a stack with a mixed oxide of germanium (75%) and terbium (25%) between amorphous SiO2 and amorphous HfO2 was studied in ML-r2SCAN (remark: a learned potential made the glass; this method failed a lab check; the HfO2 is largely crystalline), where its gate threshold voltage shift equals -0.134 V. Within ML-r2SCAN, a stack with a mixed oxide of lanthanum (75%) and tin (25%) between amorphous SiO2 and amorphous HfO2 (remark: a learned potential made the glass; this method failed a lab check; the HfO2 is largely crystalline) is found to have a gate threshold voltage shift of -0.525 V. Within ML-r2SCAN, a stack with a mixed oxide of tin (75%) and tantalum (25%) between amorphous SiO2 and amorphous HfO2 (remark: a learned potential made the glass; this method failed a lab check; the HfO2 is largely crystalline) is found to have a gate threshold voltage shift of -0.092 V. Within ML-r2SCAN, a stack with a mixed oxide of calcium (50%) and technetium (50%) between amorphous SiO2 and amorphous HfO2 (remark: a learned potential made the glass; this method failed a lab check; the HfO2 is largely crystalline) is found to have a gate threshold voltage shift of -0.570 V. a stack with a mixed oxide of boron (75%) and dysprosium (25%) between amorphous SiO2 and amorphous HfO2 was studied in ML-r2SCAN (remark: a learned potential made the glass; this method failed a lab check; the HfO2 is largely crystalline), where its gate threshold voltage shift equals -0.230 V. amorphous SiO2/HfO2 with an oxide layer of 75% Tb and 25% Mg was studied in ML-r2SCAN (remark: a learned potential made the glass; this method failed a lab check; the HfO2 is largely crystalline), where its gate threshold voltage shift equals -0.408 V. a stack with a mixed oxide of aluminum (75%) and gallium (25%) between amorphous SiO2 and amorphous HfO2 was studied in ML-r2SCAN (remark: a learned potential made the glass; this method failed a lab check; the HfO2 is largely crystalline), where its gate threshold voltage shift equals 0.195 V. Within ML-r2SCAN, a stack with a mixed oxide of yttrium (75%) and zirconium (25%) between amorphous SiO2 and amorphous HfO2 (remark: a learned potential made the glass; this method failed a lab check; the HfO2 is largely crystalline) is found to have a gate threshold voltage shift of -0.307 V. Within ML-r2SCAN, a stack with a mixed oxide of dysprosium (75%) and silver (25%) between amorphous SiO2 and amorphous HfO2 (remark: a learned potential made the glass; this method failed a lab check; the HfO2 is largely crystalline) is found to have a gate threshold voltage shift of -0.685 V. a stack with a mixed oxide of lanthanum (50%) and tungsten (50%) between amorphous SiO2 and amorphous HfO2 was studied in ML-r2SCAN (remark: a learned potential made the glass; this method failed a lab check; the HfO2 is largely crystalline), where its gate threshold voltage shift equals -0.418 V. Within ML-r2SCAN, an amorphous SiO2/HfO2 stack with an oxide layer whose cations are 50% cerium and 50% ytterbium at a combined areal density of 10.9×10¹⁴ cm⁻² (remark: a learned potential made the glass; this method failed a lab check; the HfO2 is largely crystalline) is found to have a gate threshold voltage shift of -0.345 V. amorphous SiO2/HfO2 with an oxide layer of 75% Tl and 25% Ga was studied in ML-r2SCAN (remark: a learned potential made the glass; this method failed a lab check; the HfO2 is largely crystalline), where its gate threshold voltage shift equals -1.036 V. Within ML-r2SCAN, a stack with a mixed oxide of barium (50%) and thulium (50%) between amorphous SiO2 and amorphous HfO2 (remark: a learned potential made the glass; this method failed a lab check; the HfO2 is largely crystalline) is found to have a gate threshold voltage shift of -0.888 V. a stack with a mixed oxide of niobium (75%) and gallium (25%) between amorphous SiO2 and amorphous HfO2 was studied in ML-r2SCAN (remark: a learned potential made the glass; this method failed a lab check; the HfO2 is largely crystalline), where its gate threshold voltage shift equals -0.093 V. Within ML-r2SCAN, a stack with a mixed oxide of sodium (75%) and gadolinium (25%) between amorphous SiO2 and amorphous HfO2 (remark: a learned potential made the glass; this method failed a lab check; the HfO2 is largely crystalline) is found to have a gate threshold voltage shift of -1.347 V. Within ML-r2SCAN, a stack with a mixed oxide of vanadium (50%) and promethium (50%) between amorphous SiO2 and amorphous HfO2 (remark: a learned potential made the glass; this method failed a lab check; the HfO2 is largely crystalline) is found to have a gate threshold voltage shift of -0.317 V.